Calculated results with some random noise added

crystal & system & method & remark & barrier to long-range migration in three dimensions [eV] \\
\hline
zircon-type HfSiO4 & diffusion of the S(O)-V(O) complex, q = 0 & approximate r²SCAN & At the highest saddle the closed shell isn't the lowest electronic state & 4.14 \\